Machine-learning estimates, not calculations

CsCl-type TbZn(100) deposited on tetragonal Hf3Ge2(110) was studied in ML-r2SCAN+rVV10, where its work of separation equals 3.3 J/m².

fcc Pt(100) deposited on tetragonal Mo5Ge3(110) was studied in ML-r2SCAN+rVV10, where its work of separation equals 4.81 J/m².

I-42d CuBS2(110) on P42/mnm MgTa2O6(100) was studied in ML-r2SCAN+rVV10, where its work of separation equals 0.3 J/m².

Within ML-r2SCAN+rVV10, Fm-3m TiN(100) on I-42m Cu2ZnSiTe4(001) (remark: this method failed a lab check: work of separation) is found to have a work of separation of 1.01 J/m².

orthorhombic ZrPtGe(001) deposited on face-centered cubic Ni(100) was studied in ML-r2SCAN+rVV10, where its work of separation equals 4.05 J/m².

Fm-3m Rh(100) on Fd-3m YIr2(111) was studied in ML-r2SCAN+rVV10, where its work of separation equals 4.58 J/m².

Within ML-r2SCAN+rVV10, I4/mmm In(101) on P-62m CaP(10-10) (remark: this method failed a lab check: work of separation) is found to have a work of separation of 1.12 J/m².

Within ML-r2SCAN+rVV10, cubic SrPd2(111) deposited on hexagonal MoTe2(0001) (remark: this method failed a lab check: work of separation) is found to have a work of separation of 1.12 J/m².

Within ML-r2SCAN+rVV10, orthorhombic FeB(001) deposited on tetragonal RbAlF4(100) (remark: this method failed a lab check: work of separation) is found to have a work of separation of 0.44 J/m².

Within ML-r2SCAN+rVV10, fcc Pb(100) deposited on tetragonal ZnSnP2(110) (remark: this method failed a lab check: work of separation) is found to have a work of separation of 0.82 J/m².

Within ML-r2SCAN+rVV10, Fd-3m LaRh2(111) on Fm-3m NaI(100) (remark: this method failed a lab check: work of separation) is found to have a work of separation of 0.7 J/m².

Within ML-r2SCAN+rVV10, P4/mcc NbTe4(100) on Pm-3m PrHg(110) is found to have a work of separation of 1.49 J/m².

Within ML-r2SCAN+rVV10, C2/m Gd3BiO3(001) on P63mc CdBr2(0001) [4H polytype] is found to have a work of separation of 0.48 J/m².

Within ML-r2SCAN+rVV10, tetragonal Ni2B(101) deposited on α-Ta(100) is found to have a work of separation of 5.33 J/m².

cubic VH2(111) deposited on ε-GaSe(0001) was studied in ML-r2SCAN+rVV10 (remark: this method failed a lab check: work of separation), where its work of separation equals 0.24 J/m².

pyrochlore Bi2Ir2O7(100) deposited on sillenite Bi12GeO20(100) was studied in ML-r2SCAN+rVV10 (remark: this method failed a lab check: work of separation), where its work of separation equals 1.2 J/m².